| Formula | Theory | Remark | Result |
|---|---|---|---|
| interface of PbZrO3 with BaZr0.75Hf0.25O3 (substrate: SrTiO3(001)) | an ML model of a dielectric-dependent hybrid+SOC | this method failed a lab check | valence-band edge of PbZrO3 above that of BaZr0.75Hf0.25O3 1.26 eV |
| (SnO2)0.363(In2O3)0.17(WO3)0.292(ZnO)0.175 glass | ML-r2SCAN+rVV10 | a learned potential made the glass | ΔE_form -1.90 eV per atom |